## interface of BaTiO3 with LaAl0.25Sc0.75O3 (substrate: K0.5Ag0.5NbO3(001))
an ML model of a dielectric-dependent hybrid with spin–orbit coupling results
remark: this method failed a lab check
VBO (BaTiO3 relative to LaAl0.25Sc0.75O3): 0.23 eV

## monoclinic SrSb2O6 (strontium metaantimonate) [C2/m], at 300 K
ML-DFT (r2SCAN) results
lattice thermal conductivity κ_l in the absence of isotopic disorder: 10.5 W/(m K)